Estimates, from a fitted model

# ML-estimated fundamental gap [eV]; ML-estimated Young modulus [gigapascals]
GaNaSe$_2$: 2.9, 36.8
K0.62Rb0.38SnI3 (Pnma): 1.8, 17.9
Cd$_{0.1}$Zn$_{0.9}$Cu$_2$AsS$_4$ (#31): 1.9, 81
Li$_2$ZnSn$_3$S$_8$: 2.1, 62
BC$_7$F$_5$: 4.2, 12.1
LiMgAs$_{0.01}$P$_{0.99}$: 2.1, 101
K$_{0.95}$Na$_{0.05}$AuSe$_2$: 1.4, 24.6
Zn$_{1.8}$Mg$_{0.2}$GeSiP$_4$: 2.0, 125